Estimated by a model fitted to DFT

zinc-blende AlAs, nearest-neighbour configuration of P occupying one Al site and Zr at a site normally held by Al | ML-HSE06 | binding energy (positive if they attract) (P_Al(+1) + Zr_Al(+1) → P_Al–Zr_Al(+2)): -0.1 eV
zinc-blende ZnTe, complex of Fe at an interstitial site and P substituting for Zn at nearest-neighbour separation | ML-estimated HSE06 (remark: shallow levels aren't counted) | transition level above valence band (+1/0): 1.08 eV
rutile TiO2 in P42/mnm, Ba_Ti-C_Ti complex | estimated HSE06 | E_B (neutral): 1.48 eV
diamond, Cl at a C site paired with an O interstitial | ML-estimated HSE06 | charge-neutral pair binding energy: 4.62 eV